ML estimates for possibly hypothetical materials.

With ML-DFT-r2SCAN, we obtain for Na3YTi2O7 in P63/m a r2SCAN gap without the coupling of 4.11 eV.
Calculations on C4H12N2O13Si6 in C2/c with ML-DFT-r2SCAN yield a r2SCAN gap without the coupling of 5.81 eV.
With ML-DFT-r2SCAN, we obtain for Fr2RaP2O6 in No. 166 a r2SCAN gap without the coupling of 4.79 eV.
With ML-DFT-r2SCAN, we obtain for AgMgP2O7 in C2 a r2SCAN gap without the coupling of 0.90 eV.